Estimates for ideal, clean interfaces

Compound; Functional; Remark; Interfacial work of separation [J m⁻²]
P-3m1 Ta2C(10-10) on P63/mmc Ru(0001); estimated r2SCAN+rVV10; -; 6.01
Pm-3m K3AuO(110) with a P-6m2 NbN(10-10) overlayer; estimated r2SCAN+rVV10; this method failed a lab check: work of separation; 0.67